| Formula | Space group | Theory | Remark | Result |
|---|---|---|---|---|
| Sb11H24P2S4 | #15 | ML-hybrid DFT (HSE06) | - | estimated energy band gap 2.05 eV |
| Fm-3m HoN(100) on I-42d CuGaS2(110) | - | ML-r2SCAN+rVV10 with HSE06 band edges | 4f levels left out | VBM of HoN relative to CuGaS2 0.17 eV |